About these data: all values are estimated by a machine-learned model of the named method and are neither calculated nor measured. Some random noise has been added.

For the Pt3Sn(111)/rutile-type MgF2(101) boundary decorated with H impurities at 1.4e15 cm⁻² (remark: this method failed a lab check: a work of adhesion's change between two substrates), surrogate r2SCAN+rVV10 gives the work of separation (relaxed, with the impurity staying on whichever surface gives the lower energy) as about 0.4 J/m².
Here the impurity-modified work of separation for a layer of RuAl(110) on a substrate of WC-ended ζ-Fe2N-type W2C(110) with 3.8 B atoms per square nanometre sandwiched between them (remark: not checked against measurements) is given by surrogate r2SCAN as about 3.6 J/m².
As for the Au(111)/Ti-ended 211 MAX-type Ti2SC(0001) interface with S at 6.5 atoms per nm² (remark: not checked against measurements), the interfacial work of separation (both surfaces relaxed, impurity retained by the one that binds it more strongly) with surrogate r2SCAN comes out at about 0.4 J/m2.
In the surrogate r2SCAN+rVV10 description of a layer of Pt3Sn(111) on a substrate of Y2Si2O7(110) (thortveitite structure) with 2.5 Cr atoms per square nanometre sandwiched between them (remark: this method failed a lab check: a work of adhesion's change between two substrates), the work of separation (relaxed separated slabs minus the joined interface, per unit area, with the impurity on its preferred side) is 1.4 J/m².
Based on surrogate r2SCAN, the impurity-modified work of separation for the Ir(001)/Bi2O3(010) (bismite structure) boundary decorated with O at 0.19 monolayer coverage (remark: not checked against measurements) is estimated at 0.7 J/m².
Result for a layer of Cu3Au(111) on a substrate of IrO2(101) (rutile structure) with 8.2e14 atoms/cm² of Mg sandwiched between them (remark: not checked against measurements), surrogate r2SCAN level, work of separation after relaxation: 1.02 J/m².
Using surrogate r2SCAN, we find that the relaxed work of separation for Pt(001)/delafossite-type PtCoO2(01-12) with Ti at 4.3 atoms per nm² between film and substrate (remark: not checked against measurements) is 2.1 J/m².
